Estimates, from a fitted model

# ML-estimated band gap [eV]; ML-estimated bulk modulus B [GPa]; ML-estimated heat of formation [eV/atom]; ML-estimated atomic volume [Å^3]
In$_{0.9}$Al$_{0.1}$As$_{0.11}$P$_{0.89}$: 1.46, 69, -0.38, 25.2
Ag$_8$Ge$_{0.5}$Si$_{0.5}$S$_6$: 1.47, 49.2, -0.24, 20.0
EuFeAg$_2$Se$_4$: 0.99, 49.5, -0.78, 23.3
FeS2NCl4: 2.78, 11.2, -0.42, 25.4
KZn₂AlCl₂O₃: 6.08, 33.4, -2.3, 20.0
Cu$_{0.645}$Ga$_{0.615}$Ge$_{0.3686}$O$_{0.0114}$S$_2$: 2.32, 61, -0.66, 19.80
Pb$_{1.83}$Mg$_{0.36}$Nb$_{1.64}$O$_{6.39}$: 3.55, 90, -2.3, 13.85
K4Te(PbI4)3: 1.65, 13.0, -0.9, 42.5
Cs2NaRh(CN)6 (P21/c): 6.11, 19.7, -0.22, 20.6
Rb2NaYI6: 3.70, 12.3, -1.7, 43.5
Sb$_2$Se$_{2.73}$S$_{0.27}$: 1.17, 29.5, -0.26, 26.9
Ho$_2$TeFeO$_6$: 2.25, 110, -2.6, 13.43
Sr$_{1.95}$Ba$_{0.05}$CuP$_2$O$_8$: 3.08, 70, -2.8, 14.24
Ba$_8$Zn$_3$Fe$_4$Se$_{15}$: 1.34, 43.9, -1.5, 28.1
Rb$_{2.82}$Ag$_{0.18}$NaMo$_2$O$_8$: 3.85, 33.0, -2.2, 18.35
GaSb$_{0.26}$P$_{0.74}$: 1.75, 78, -0.41, 22.2
La4Fe(AsS5)2: 1.33, 58, -1.6, 22.8
Fe$_2$BiP$_3$S$_{12}$: 1.47, 30.2, -0.39, 21.8
Sr$_5$V$_3$O$_{11.04}$Se$_{0.96}$F: 2.42, 83, -3.0, 15.22
Gd$_3$W(BrO$_2$)$_3$: 3.40, 89, -2.9, 16.51
SnSe1.88S0.12: 1.22, 32.8, -0.43, 25.7
Eu$_3$TaSe$_6$: 1.01, 54, -1.7, 25.8
Na2GeZnS4: 3.22, 34.5, -1.0, 21.9
Ba$_3$Na$_2$V$_2$O$_9$: 3.59, 59, -2.8, 15.75